A fitted model's guesses for possibly hypothetical materials.

At the ML-DFT-r2SCAN level, an AgO12Ru3(11-23) slab in R3c, No. 161 shows a vacuum work function of 6.31 eV. According to ML-r2SCAN with HSE06's shift, a-As31Se50S19 (remark: a learned potential made the glass; this method failed a lab check) has a predicted band gap energy by the Tauc method of 1.66 eV. According to ML-DD-RSH-CAM, In-site Mg (Mg_In) in Al2As3In in Cc, No. 9 (remark: further charges may be stable) has an acceptor ionization energy (0/-) of 0.03 eV. At the ML-HSE06+SOC level, Al0.875Ga0.125As0.75P0.25/Si0.6875Ge0.3125 on GaAs(110) (remark: this method failed a lab check) shows a conduction-band offset (second layer minus the first layer) of -0.26 eV. According to ML-DFT-r2SCAN, Er2Al3Si4Pt3Rh12 in P-6m2 has a plasma energy ħω_p of 3.11 eV. According to ML-DFT-HSE06, In-site Pt (Pt_In) in AlInP2 in I-42d, No. 122 (remark: further charges may be stable) has an acceptor ionization energy (0/-) of 1.02 eV. At the ML-r2SCAN+rVV10 level, BCuMg2S4 in C2/c, No. 15 shows a predicted Eg of 2.24 eV. At the ML-HSE06+SOC level, In0.1875Ga0.8125As0.25P0.75/AlP on GaAs(001) (remark: this method failed a lab check) shows a valence-band offset (first layer minus the second layer) of 0.63 eV. At the ML model of a learned potential level, a-Ge24Si18S58 shows a density ρ of 2.44 g/cm^3. At the ML-DFT-r2SCAN level, Lu3NRbS25Ta4Ti6 in P3, No. 143 shows an enthalpy of formation of -1.57 eV atom⁻¹. According to ML-DFT-r2SCAN, Ce3HgO in Pm-3m, No. 221 has a G of 38.4 GPa. At the ML-DFT-PBEsol level, a C4MoNb4(310) slab in I4/m, No. 87 shows a vacuum work function of 3.88 eV. According to ML-r2SCAN+rVV10, a Cd8GaP15(001) slab in P1, No. 1 has a VBM depth below vacuum of 4.83 eV. At the ML-r2SCAN+rVV10 with HSE06 band edges level, a cubic CsHgF3(100)/trigonal Y2O3(0001) heterostructure, fit 2 shows a valence-band offset (film minus the substrate) of -0.81 eV. At the ML-r2SCAN+rVV10 level, PbTeO3 in P21/m shows an enthalpy of formation of -1.23 eV atom⁻¹. At the ML-r2SCAN with HSE06 band edges level, the AuGa/β-Ga2O3(100) interface (remark: this method failed a lab check) shows an Ec − EF at the interface of 0.44 eV.